- tetragonal Mg3 Ni3 Te10 V3 [P4/mmm, #123]: ML-DFT-r2SCAN r2SCAN plasma frequency 1.19 eV
- orthorhombic Ag2 Co1 Mg8 [Immm, #71]: ML-DFT-r2SCAN ħω_p 4.26 eV
- EuCuMnS3 [P-3m1]: ML-DFT-r2SCAN ħω_p 1.06 eV
- monoclinic Au1 Cd2 Ga1 [C2/m, #12]: ML-DFT-r2SCAN ħω_p 6.88 eV
- Cs7Rb21AsPd4 [C2/m]: ML-r²SCAN+rVV10 ħω_p 1.65 eV
- TbPtIn2 [Cmcm]: ML-DFT-r2SCAN ħω_p 3.95 eV
- Ca7Zr4Ti2Si14 [P6/mmm]: ML-DFT-r2SCAN ħω_p 2.16 eV
- orthorhombic Au2 La2 Si2 Sr1 [Pnma, #62]: ML-DFT-r2SCAN ħω_p 1.74 eV